{"compound": "MgBeTi4O10", "space_group": "P4/ncc", "system": "at 300 K", "method": "ML-DFT (r2SCAN)", "isotopically pure lattice thermal conductivity [W/(m K)]": 7.0}
{"compound": "orthorhombic Ba1 Ir1 Sr3", "space_group": "Pmn2_1", "system": "(010) facet", "method": "ML-DFT (r2SCAN)", "work function [eV]": 2.39}
{"compound": "4H-SiC with an amorphous Hf0.8Ca0.2O1.8 overlayer", "method": "ML-r²SCAN with hybrid band edges", "remark": "a learned potential made the glass; this method failed a lab check", "electron barrier [eV]": 0.78}
{"compound": "orthorhombic Ag1 As1 Se1", "space_group": "Pna2_1", "method": "ML-r²SCAN+rVV10", "estimated band gap [eV]": 0.37}
{"compound": "amorphous Se-Al-S-Ge (14 at.% Al, 14 at.% S and 7 at.% Ge, balance Se)", "method": "an ML model of a learned potential", "density [g/cm³]": 3.64}
{"compound": "zircon-type holmium arsenate", "system": "As self-interstitial", "method": "ML-r²SCAN with HSE06 band edges", "remark": "further charges may be stable; 4f levels left out", "transition level above valence band (+1/0) [eV]": 4.12}
{"compound": "LaScO3–LaYO3 heterointerface, (001) orientation, at the in-plane lattice constant of Ba0.5Sr0.5TiO3", "method": "an ML model of a dielectric-dependent hybrid + SOC", "remark": "this method failed a lab check", "hole barrier from the first layer into the second [eV]": 0.07}
{"compound": "Ta(110) deposited on LiYF4(112) (scheelite structure)", "method": "ML-r²SCAN+rVV10 with HSE06 band edges", "electron barrier [eV]": 3.61}
{"compound": "amorphous Ga21Si8Te32S39", "method": "ML-r²SCAN+D3", "remark": "a learned potential made the glass", "estimated gap without tail states [eV]": 1.32}
{"compound": "cubic In1 S4 Sc2", "space_group": "Fd-3m", "system": "(311) facet", "method": "ML-DFT (r2SCAN)", "surface energy [J/m2]": 0.49}
{"compound": "CuZn(110) deposited on HfSiO4(101) (zircon structure)", "method": "ML-r²SCAN+rVV10 with HSE06 band edges", "electron barrier [eV]": 3.51}
{"compound": "orthorhombic Bi5 Fe1 Sn5 Zr5", "space_group": "Cmme", "method": "ML-DFT (r2SCAN)", "bulk modulus [GPa]": 87}